CaPd2Mg4 (space group I4/mmm), (110) surface / ML-RPBE / adsorption energy of H by RPBE: -0.26 eV
ScGa3Al2 (space group P-3m1), (10-13) surface / ML-RPBE / adsorption energy of N by RPBE: -0.76 eV